Surrogate-model predictions

hexagonal HfB₂(101̄1) covered by orthorhombic Ni₂Ge(001) by ML-estimated r2SCAN+rVV10 → work of separation 4.25 J/m²
cubic NdPt₂(111) covered by cubic SrHg(100) by ML-estimated r2SCAN+rVV10 → work of separation 2.25 J/m²